Estimated by a model fitted to DFT

estimated HSE06 gives interstitial Cr next to interstitial O in germanium a binding energy of the pair in charge state +1 of 0.55 eV.

ML-HSE06 predicts that an extra, interstitial Ni atom beside Hf at a B site in cubic BN has a charge-conserving binding energy for Hf_B(+1) + Ni_i(+1) → Hf_B–Ni_i(+2) of -0.35 eV.

ML-predicted HSE06 predicts that Li on Zn's site next to interstitial Zn in wurtzite ZnO has a complex binding energy, Li_Zn(-1) + Zn_i(+2) → Li_Zn–Zn_i(+1) of 2.31 eV.

surrogate HSE06 gives scandium substituting for magnesium paired with an extra, interstitial lithium atom in rock-salt MgO a binding energy (Fermi level at mid-gap) of -0.49 eV.